These calculated values have been blurred a little, so none is exact

## 4H-SiC (P63mc), Cl on C's site next to interstitial H
approximate HSE06 results
transition level below conduction band (+1/0): 0.27 eV

## cubic Sc2O3 (Ia-3), first-neighbour pair formed by the N_O substitutional defect and a vacancy on the Sc sublattice
approximate HSE06 results
depth of the -3/-4 level below the CBM: 1.77 eV

## InGaZnO4 (P2/m), complex of the Zn monovacancy and substitutional N on the O site at nearest-neighbour separation, an ordered alloy
approximate HSE06 results
remark: the host may rearrange around N_O–v_Zn(+5); N_O–v_Zn(+5) may not be converged; N_O–v_Zn(+3) can rearrange into a lower defect; the host may rearrange around N_O–v_Zn(+3); N_O–v_Zn can rearrange into a lower defect
transition level below conduction band (+5/+3): 2.65 eV

## wurtzite GaN, Ga interstitial paired with the B-on-Ga substitution at nearest-neighbour distance
approximate HSE06 results
charge transition level (+1/0) below the conduction band minimum: -0.07 eV

## zinc-blende GaAs (F-43m), O on As's site
approximate HSE06 results
remark: the host may rearrange around O_As(-1)
transition level below conduction band (+1/-1): 0.38 eV

## alpha-Al2O3 (R-3c), Ca on Al's site next to Mg on Al's site
approximate HSE06 results
remark: the host may rearrange around Ca_Al–Mg_Al(+2); the host may rearrange around Ca_Al–Mg_Al(+1)
charge transition level (+2/+1) below the conduction band minimum: 7.8 eV

## alpha-quartz SiO2, extra, interstitial fluorine atom
approximate HSE06 results
remark: F_i(+1) can rearrange into a lower defect; F_i can rearrange into a lower defect
transition level below conduction band (+1/0): 7.08 eV

## HfZrO4 (Pc), Si_Hf-V_Hf pair, an ordered alloy
approximate HSE06 results
remark: the host may rearrange around Si_Hf–v_Hf(-1); Si_Hf–v_Hf(-4) may not be converged
transition level below conduction band (-1/-4): 4.16 eV

## 2H-WS2 (P63/mmc), C at a S site
approximate HSE06 results
transition level below conduction band (-1/-2): 0.35 eV

## baddeleyite-type HfO2, substitutional Y on the Hf site and substitutional S on the O site side by side
approximate HSE06 results
remark: a level of S_O–Y_Hf may be missing
charge transition level (+1/-1) below the conduction band minimum: 3.43 eV

## sinoite (Si2N2O), N vacancy
approximate HSE06 results
remark: v_N(+3) can rearrange into a lower defect; v_N can rearrange into a lower defect
transition level below conduction band (+3/+1): 5.44 eV

## CuAu-type InGaAs2, Zn on Ga's site next to a vacancy of Ga, an ordered alloy
approximate HSE06 results
remark: Zn_Ga–v_Ga(-2) is lower with its parts further apart; the host may rearrange around Zn_Ga–v_Ga(-2); Zn_Ga–v_Ga can rearrange into a lower defect; at or just beyond a band edge in HSE06
distance of the -2/-3 level below the conduction band: -0.47 eV

## β-Ga2O3, nearest-neighbor pair of nitrogen at an oxygen site and substitutional aluminum on the gallium sublattice
approximate HSE06 results
remark: Al_Ga–N_O(+5) may not be converged; Al_Ga–N_O(+4) has rearranged away from the named sites; the host may rearrange around Al_Ga–N_O(+4); the host may rearrange around Al_Ga–N_O(+5)
transition level below conduction band (+5/+4): 3.6 eV